Rough figures, taken from calculations and perturbed at random.

Using approximate DFT-HSE06, we find that the (2−/4−) transition level above the valence band for the Ge_Zr-O_i associate in monoclinic ZrO2 (P21/c) is 4.0 eV.
Q: What is the approximate DFT-HSE06 (5+/3+) transition level above the valence band for the N_O-Zr_In associate in bixbyite In2O3 (Ia-3) (remark: N_O–Zr_In(+5) may not be converged; N_O–Zr_In(+3) has rearranged away from the named sites)? A: about 0.35 eV.
Based on approximate PBE0, the (+/0) donor level above the valence band for the Ge_Al-Zn_Al associate in alpha-Al2O3 is estimated at 1.31 eV.
For the N_O-N_O associate in HfZrO4 (Pc, modeled as an ordered alloy), the (3+/2+) triple donor level above the valence band at the approximate PBE0 level of theory is about 2.12 eV.
For Ta on Hf's site next to Zr on Hf's site in HfO2 (Pca21) (remark: some electrons of Ta_Hf–Zr_Hf(-4) may be the host's own; some electrons of Ta_Hf–Zr_Hf(-5) may be the host's own; Ta_Hf–Zr_Hf(-5) may not be converged), we find the approximate PBE0 (4−/5−) transition level above the valence band to be 5.9 eV.
Note that the approximate DFT-r2SCAN (7+/5+) transition level above the valence band for N_O in anatase TiO2 (remark: the host may rearrange around N_O(+7); N_O(+7) may not be converged) is about 0.7 eV.
The approximate DFT-r2SCAN functional places the (+/0) donor level above the valence band for Y_Hf in HfZrO4 (Pc, modeled as an ordered alloy) (remark: the host may rearrange around Y_Hf(+1)) at about -0.5 eV.
The value we adopt for the approximate PBE0 (2+/+) double donor level above the valence band of the N_O-H_i associate in α-Al2O3 is about 1.41 eV.
In this work, the (2−/3−) triple acceptor level above the valence band for the Va_O-Va_O associate in monoclinic ZrO2 (remark: at or just beyond a band edge in HSE06) at the approximate PBE0 level is about 5.79 eV.
When Va_Ga in beta-Ga2O3 (remark: v_Ga(+1) can rearrange into a lower defect; the host may rearrange around v_Ga(+1); v_Ga can rearrange into a lower defect) is treated with approximate DFT-r2SCAN, the (+/−) transition level above the valence band is 0.41 eV.
Approximate DFT-HSE06 (2−/3−) triple acceptor level above the valence band for the Al_Si-Mg_Si associate in β-Si3N4 (P63/m): about 2.2 eV.
In the case of the Ge_C-Mg_C associate in diamond (C), the (−/2−) double acceptor level above the valence band from approximate DFT-HSE06 is about 4.15 eV.
[approximate DFT-HSE06] The (+/0) donor level above the valence band for Bi on Si's site next to a vacancy of Si in diamond cubic Si (Fd-3m) is -0.2 eV.
Our approximate DFT-r2SCAN estimate of the (+/−) transition level above the valence band for the Ca_La-N_O associate in rhombohedral LaAlO3 (remark: the host may rearrange around Ca_La–N_O(+1)) is about 1.21 eV.
The approximate DFT-HSE06 functional places the (0/−) acceptor level above the valence band for As on Si's site next to C on Si's site in diamond cubic Si (Fd-3m) at 1.24 eV.
Using approximate DFT-HSE06, we find that the (0/2−) transition level above the valence band for the B_Si-Si_N associate in beta-Si3N4 (remark: B_Si–Si_N(0) can rearrange into a lower defect; B_Si–Si_N(-2) can rearrange into a lower defect; B_Si–Si_N can rearrange into a lower defect) is 4.21 eV.
Property: (+/0) donor level above the valence band; system: La on Al's site next to Mg on Al's site in alpha-Al2O3 (R-3c) (remark: the host may rearrange around La_Al–Mg_Al(+1)); approximate DFT-r2SCAN value: -0.30 eV.
Entry for the Hf_Zr-Sc_Zr associate in monoclinic ZrO2 (P21/c): approximate PBE0 (2+/0) transition level above the valence band = 0.65 eV.
